At the ML-DFT-r2SCAN level, Sn2Zn2V7Ta7H2 in I4/mmm shows a shear modulus G of 61 GPa. At the ML-DFT-r2SCAN level, ZnPdMn in P4/nmm shows a bulk modulus B of 123 GPa. At the ML-r2SCAN+rVV10 with HSE06 band edges level, InSe(0001) [P-6m2] with a rhombohedral LaAlO3(11-20) overlayer shows a valence band offset Ev(LaAlO3) − Ev(InSe) of -1.79 eV. At the ML-DFT-HSE06 level, amorphous As62Ge14Te24 (remark: a learned potential made the glass) shows an estimated electronic gap not counting tail states of 1.47 eV. According to an ML model of a dielectric-dependent hybrid with spin–orbit coupling, a β-Al1.5In0.25Ga0.25O3/β-In0.5Al0.5GaO3 heterostructure, pseudomorphic on β-Al0.5Ga1.5O3(001) (remark: this method failed a lab check) has a valence band offset Ev(β-Al1.5In0.25Ga0.25O3) − Ev(β-Al0.5In0.5GaO3) of -0.55 eV. At the ML-r2SCAN+rVV10 level, amorphous Ag3Se63Nb34 (remark: a learned potential made the glass) shows a Young's modulus of elasticity of 39.3 GPa. According to ML-DFT-r2SCAN, amorphous Fe57Si16Ti14P13 (remark: a learned potential made the glass) has a mass density (ρ) of 6.27 g cm⁻³. According to ML-DFT-HSE06, a N-for-O substitution (N_O) in ScY3O6 in R-3 (remark: further charges may be stable) has a (0/1-) acceptor level above the valence band of 2.39 eV. According to ML-HSE06 with spin–orbit coupling, a GaP0.4375As0.5625/InP heterostructure, pseudomorphic on InP(110) (remark: this method failed a lab check) has a valence band offset Ev(GaAs0.5625P0.4375) − Ev(InP) of 0.48 eV. According to ML-r2SCAN+rVV10, In2Al2GeF10 in Pm-3m has an effective hole mass of 4.4 m₀. According to ML-DFT-r2SCAN, Al2AuMo(111) in P4/mmm has a workfunction of 4.74 eV. According to ML-r2SCAN with HSE06 band edges, a Ca-for-In substitution (Ca_In) in InCuS2 in I-42d (in the growth that favours it most) (remark: further charges may be stable) has a formation energy (EF = Eg/2) of 0.95 eV.